Surrogate-model predictions

When Pt3Ge(211) on α-W(110) is calculated with ML-estimated r2SCAN+rVV10, the W_sep is 4.85 J/m2.

We ran ML-estimated r2SCAN+rVV10 on Au(110) on CuSe2(010) and found that its W_sep is 1.15 J/m2.

When ErNiSb(110) on CsAu(110) is calculated with ML-estimated r2SCAN+rVV10, the W_sep is 1.16 J/m2.

We ran ML-estimated r2SCAN+rVV10 on Ni3C(10-14) on SrSe(100) (remark: this method failed a lab check: work of separation) and found that its W_sep is 1.56 J/m2.

We ran ML-estimated r2SCAN+rVV10 on KF(100) on SrCO3(101) and found that its W_sep is 0.54 J/m2.

When Au(100) on Ti3B4(001) is calculated with ML-estimated r2SCAN+rVV10, the W_sep is 3.32 J/m2.

When YGe(001) on Sr2Nb5O9(001) is calculated with ML-estimated r2SCAN+rVV10, the W_sep is 1.37 J/m2.

When FeGa3(001) on LaCuOS(001) is calculated with ML-estimated r2SCAN+rVV10, the W_sep is 1.98 J/m2.

We ran ML-estimated r2SCAN+rVV10 on Nb5Te4(110) on Pb(110) and found that its W_sep is 0.61 J/m2.

When RuO2(100) on YScO3(100) is calculated with ML-estimated r2SCAN+rVV10 (remark: this method failed a lab check: work of separation), the W_sep is 2.09 J/m2.

When WSe2(0001) on AlAs(110) is calculated with ML-estimated r2SCAN+rVV10, the W_sep is 0.25 J/m2.

We ran ML-estimated r2SCAN+rVV10 on Sc2Si2O7(110) on KF(100) and found that its W_sep is 0.66 J/m2.

When Na(110) on TaC(110) (rock salt structure) is calculated with ML-estimated r2SCAN+rVV10 (remark: this method has passed no lab check, and failed one on pairs that react), the W_sep is 1.83 J/m2.

We ran ML-estimated r2SCAN+rVV10 on Pd(100) on triclinic HfZrO4(101) [baddeleyite (-101)] (remark: this method failed a lab check: work of separation) and found that its W_sep is 1.39 J/m2.

We ran ML-estimated r2SCAN+rVV10 on Ni3S2(21-31) on Zr9S2(101) and found that its W_sep is 3.03 J/m2.

We ran ML-estimated r2SCAN+rVV10 on Al(100) on Rb2Se3(010) (remark: this method failed a lab check: work of separation) and found that its W_sep is 0.42 J/m2.

When P63/mmc Ti3Al(0001) on P63/mmc AgCoO2(0001) is calculated with ML-estimated r2SCAN+rVV10 (remark: this method failed a lab check: work of separation), the W_sep is 2.84 J/m2.

When Mg(10-11) on hexagonal NbN(10-12) is calculated with ML-estimated r2SCAN+rVV10, the W_sep is 2.78 J/m2.

We ran ML-estimated r2SCAN+rVV10 on ZnCl2(010) on monoclinic Al2O3(100) and found that its W_sep is 0.4 J/m2.

When V2AlC(0001) on NbB2(10-11) is calculated with ML-estimated r2SCAN+rVV10, the W_sep is 4.53 J/m2.

We ran ML-estimated r2SCAN+rVV10 on SrNbO3(010) on orthorhombic CaSnO3(010) (remark: this method failed a lab check: work of separation) and found that its W_sep is 3.09 J/m2.

We ran ML-estimated r2SCAN+rVV10 on LaRh2(100) on Pd(100) and found that its W_sep is 3.87 J/m2.

We ran ML-estimated r2SCAN+rVV10 on ZrGe(110) on LaMg(100) and found that its W_sep is 2.2 J/m2.

We ran ML-estimated r2SCAN+rVV10 on Nb6C5(11-1) on V2O5(001) (remark: this method failed a lab check: work of separation) and found that its W_sep is 2.96 J/m2.

When I4/mmm NbGa3(112) on Fm-3m Rb2Te(111) is calculated with ML-estimated r2SCAN+rVV10 (remark: this method failed a lab check: work of separation), the W_sep is 0.44 J/m2.

We ran ML-estimated r2SCAN+rVV10 on CuGaS2(101) on hexagonal BN(0001) and found that its W_sep is 0.27 J/m2.

We ran ML-estimated r2SCAN+rVV10 on Im-3m Cs(100) on Imm2 Cu2GeTe3(010) and found that its W_sep is 1.36 J/m2.

When Fm-3m ThP(100) on F-43m YPtSb(100) is calculated with ML-estimated r2SCAN+rVV10 (remark: this method failed a lab check: work of separation), the W_sep is 1.52 J/m2.

We ran ML-estimated r2SCAN+rVV10 on LuS(100) on PtO2(010) (remark: this method failed a lab check: work of separation) and found that its W_sep is 5.03 J/m2.

When NbAu2(11-20) on CuAu(110) is calculated with ML-estimated r2SCAN+rVV10, the W_sep is 3.36 J/m2.

We ran ML-estimated r2SCAN+rVV10 on PtSn(10-11) on HfRu(111) and found that its W_sep is 3.79 J/m2.

When Nb3B4(001) on trigonal SiO2(10-10) is calculated with ML-estimated r2SCAN+rVV10 (remark: this method failed a lab check: work of separation), the W_sep is 3.4 J/m2.